monoclinic Sc$_{8}$Te$_{4}$As$_{4}$S [P2/m, monoclinic]
functional: ML-HSE
predicted bandgap: 0.00 eV